Estimates, from a fitted model

For each compound: ML-estimated Poisson's ratio; ML-estimated Debye θ [kelvins]; ML-estimated microhardness [GPa]
Nb1.03As1.2Se0.8, 0.24, 366, 6.8
Sm0.24La0.76B5.46 (space group Pm-3m), 0.21, 708, 23
Cl4IN2P2Rb, 0.28, 152, 1.0
SiC1.017B0.0105Zn0.0045 (space group P63mc), 0.16, 1081, 27
PrCr2Rh16, 0.29, 394, 3.0
Ti3GaCN (space group P63/mmc), 0.21, 660, 4.4
TiC0.39N0.61, 0.20, 929, 27
Mg3Sb1.3432Cr0.1492Bi0.4975Te0.01, 0.33, 207, 0.8
Sr9Co4O15, 0.29, 378, 6.0
K2RbCl3, 0.28, 204, 0.11
Sr2Rb2Tb6S3O21, 0.29, 376, 5.4
BaSr4Co2C4, 0.29, 255, 4.1
O0.85Sn0.15 (space group Fd-3m), 0.26, 305, 3.4
Cs6KMn2H11, 0.26, 164, 1.6
Lu2Sr0.9Ba0.1Al2O7 (space group I4/mmm), 0.24, 547, 13
YF5 (space group P6/mmm), 0.28, 286, 2.0
Mg3Sb1.4925Bi0.4975Te0.0095Se0.0005, 0.34, 207, 0.61
TlCu2Si (space group Fm-3m), 0.37, 195, 2.9
Zr0.92Ce0.08O2, 0.31, 530, 11
ScI0.66Br0.34O, 0.26, 251, 3.7
SrGaPO5, 0.28, 475, 6.6
Zr0.91Ce0.09O2, 0.31, 526, 11
Zr4I2N4O9, 0.31, 280, 3.7
RbYb3IBr9, 0.28, 126, 0.9
Cr2SiCo, 0.26, 561, 11
CoRu2I3Br6, 0.28, 122, 1.5
SrZn (space group Pm-3m), 0.27, 207, 1.0
Nd3EuGe3O12, 0.32, 398, 8
BaGd2Co4Pb10, 0.29, 176, 2.3
Ba0.92Sn8.5Sb3.5Ru4, 0.28, 254, 4.8
Ti0.9495Co0.0505O2, 0.31, 692, 8
Hf0.1Ti0.9N0.98, 0.23, 761, 20